compound & space group & system & theory & remark & result \\
\hline
monoclinic W$_{3}$Tl$_{8}$O$_{13}$ & No. 3 & - & ML-r²SCAN+rVV10 & - & electron effective mass 1.1 m_e \\
PbHf2O6 & P42/mnm & temperature: 300 & ML-r2SCAN meta-GGA & - & mean lattice thermal conductivity with one isotope of each element at 300 K by the Boltzmann equation in r2SCAN 13 W/(m K) \\
2L-PtTe$_{5}$ & - & - & ML-r²SCAN+rVV10 & this method failed a lab check & work of separation 0.38 J/m² \\
tetragonal GaPt$_{5}$Si & No. 123 & (100) facet & ML-r2SCAN meta-GGA & - & surface energy 1.9 J/m2 \\
rhombohedral ordered GeTe$_{0.5}$S$_{0.5}$ & No. 166 & - & ML-G0W0 with spin-orbit coupling & - & predicted band gap 0.4 eV \\
α-AlLi$_{5}$O$_{4}$ & - & N atom occupying an O lattice site, in the growth environment that most promotes this defect & ML-r²SCAN with HSE06 band edges & further charges may be stable & formation energy with Fermi level in mid gap 1.8 eV \\
orthorhombic MoCa$_{3}$Rb$_{2}$As$_{6}$O$_{22}$ & No. 36 & (010) facet & ML-r2SCAN meta-GGA & - & surface energy 0.4 J/m2 \\
a-Na$_{0.69}$Si$_{0.31}$O$_{0.555}$N$_{0.273}$ & - & - & ML-r²SCAN+rVV10 & a learned potential made the glass & Young's modulus 61 GPa \\
Sr10Mg8AlGa & P3m1 & - & ML-r2SCAN meta-GGA & - & formation energy -0.1 eV/atom \\
rhombohedral InAgZn$_{2}$O$_{4}$ & No. 160 & (11$\bar{2}$0) facet & ML-r2SCAN meta-GGA & - & ionization potential 5.4 eV \\
orthorhombic MnCr$_{3}$O$_{6}$F$_{2}$ & No. 71 & - & ML-HSE06 hybrid DFT & - & predicted band gap 1.7 eV \\
orthorhombic HfNi$_{3}$O$_{5}$ & No. 63 & (130) facet, from the bulk band edges & ML-r2SCAN meta-GGA & - & ionization potential 4.9 eV \\
monoclinic RuZrLi$_{4}$O$_{6}$ & No. 5 & - & ML-r2SCAN meta-GGA & - & hole mass 6 m_e \\
Bi(01$\bar{1}$2)/monolayer MoS$_{2}$ junction & - & - & ML-r²SCAN+rVV10 with HSE06 band edges & this method failed a lab check & electron barrier 0.3 eV \\
CaMn(SeO4)2 & P-3m1 & (10-11) surface, from the bulk band edges & ML-HSE06 hybrid DFT & - & ionization potential 8.2 eV \\
hexagonal Fe$_{3}$Li$_{2}$AsO$_{8}$ & No. 186 & - & ML-r²SCAN+U & - & formation energy -1.8 eV/atom \\